Surrogate-model predictions

PbFCl-type LaSF(001)/tetragonal Cu2CdGeSe4(001) interface by estimated r²SCAN+rVV10 -> work of interfacial separation 0.8 J m⁻²
Ba(110) coating on YPO4(100) (zircon structure) by estimated r²SCAN+rVV10 (remark: this method failed a lab check: a work of adhesion's change between two substrates) -> work of separation (WoS) 0.94 J m⁻²
Fm-3m La(110) on F-43m LiZnN(100) by estimated r²SCAN+rVV10 (remark: this method failed a lab check: work of separation) -> work of interfacial separation 2.56 J m⁻²
orthorhombic Pd2B(101)/rhombohedral Fe2O3(01-12) interface by estimated r²SCAN+rVV10 (remark: this method failed a lab check: work of separation) -> work of interfacial separation 1.57 J m⁻²
orthorhombic MoP2(111)/hexagonal Si3N4(10-10) interface by estimated r²SCAN+rVV10 (remark: this method failed a lab check: work of separation) -> work of interfacial separation 2.32 J m⁻²
fcc Rh(111)/monoclinic TiO(001) interface by estimated r²SCAN+rVV10 -> work of interfacial separation 3.71 J m⁻²
hexagonal Ru(10-10)/cuprite Cu2O(110) interface by estimated r²SCAN+rVV10 (remark: this method failed a lab check: work of separation) -> work of interfacial separation 2.77 J m⁻²
orthorhombic Ta5B6(010)/orthorhombic Hf3AlN(021) interface by estimated r²SCAN+rVV10 -> work of interfacial separation 5.27 J m⁻²
orthorhombic KO(110)/cubic CaF2(110) interface by estimated r²SCAN+rVV10 -> work of interfacial separation 0.67 J m⁻²
Pm-3m Sc3InN(100) on P-6m2 TaN(10-10) by estimated r²SCAN+rVV10 -> work of interfacial separation 2.93 J m⁻²
WC-type MoP(0001)/trigonal AlPO4(10-10) interface by estimated r²SCAN+rVV10 (remark: this method failed a lab check: work of separation) -> work of interfacial separation 1.19 J m⁻²
cubic ThN(111)/cubic TiIr3(110) interface by estimated r²SCAN+rVV10 -> work of interfacial separation 4.92 J m⁻²